ML estimates for known or invented materials (not first-principles results):

When the point defect O(i) in Sr3(AsO4)2 [R-3m] (under the most favorable growth conditions for the defect) is calculated with ML-r2SCAN with HSE06 band edges (remark: further charges may be stable), the defect formation energy of the +2 charge state for EF at the valence band edge is 0.52 eV.

When the point defect V(S) in ordered BeTe0.6S0.4 [I-4m2] (under the most favorable growth conditions for the defect) is calculated with ML-r2SCAN with HSE06 band edges (remark: further charges may be stable), the defect formation energy of the +2 charge state for EF at the valence band edge is 0.68 eV.

When Zn vacancy in ZnRh2O4 [Fd-3m] (in the growth that favours it most) is calculated with ML-r2SCAN with HSE06 band edges (remark: further charges may be stable), the defect formation energy of the +2 charge state for EF at the valence band edge is 2.52 eV.

When the point defect V(Ca) in CaGe(CO3)2 [R-3] (under the most favorable growth conditions for the defect) is calculated with ML-r2SCAN with HSE06 band edges (remark: further charges may be stable), the defect formation energy of the +2 charge state for EF at the valence band edge is 2.28 eV.

We ran ML-r2SCAN with HSE06 band edges on the point defect Rh(P) in RbNdP4O12 [P21/c] (under the most favorable growth conditions for the defect) (remark: further charges may be stable) and found that its defect formation energy of the +2 charge state for EF at the valence band edge is 0.12 eV.

We ran ML-r2SCAN+rVV10 with HSE06 band edges on the point defect Be(Se) in MgBeSe2 [Pmn21] (under the most favorable growth conditions for the defect) (remark: further charges may be stable) and found that its defect formation energy of the +2 charge state for EF at the valence band edge is -0.23 eV.

We ran ML-r2SCAN with HSE06 band edges on the point defect N(O) in tetragonal LiBO2 (under the most favorable growth conditions for the defect) (remark: further charges may be stable) and found that its defect formation energy of the +2 charge state for EF at the valence band edge is -0.38 eV.

When the point defect Ga(i) in ordered Sc0.2Ga0.8N [R3m] (under the most favorable growth conditions for the defect) is calculated with ML-r2SCAN with HSE06 band edges (remark: further charges may be stable), the defect formation energy of the +2 charge state for EF at the valence band edge is 0.93 eV.

When the point defect V(P) in In2O(PO4) [P-1] (under the most favorable growth conditions for the defect) is calculated with ML-r2SCAN with HSE06 band edges (remark: further charges may be stable), the defect formation energy of the +2 charge state for EF at the valence band edge is 5.92 eV.

We ran ML-r2SCAN with HSE06 band edges on the point defect V(Y) in Y2S3 [R-3c] (under the most favorable growth conditions for the defect) (remark: further charges may be stable) and found that its defect formation energy of the +2 charge state for EF at the valence band edge is 1.59 eV.

When the point defect V(Si) in YFe2CuSiO4 [P-1] (under the most favorable growth conditions for the defect) is calculated with ML-r2SCAN with HSE06 band edges (remark: further charges may be stable), the defect formation energy of the +2 charge state for EF at the valence band edge is 2.48 eV.

When Bi on Po's site in La2Po2O7 [Fd-3m] (in the growth that favours it most) is calculated with ML-r2SCAN with HSE06 band edges (remark: further charges may be stable), the defect formation energy of the +2 charge state for EF at the valence band edge is -0.31 eV.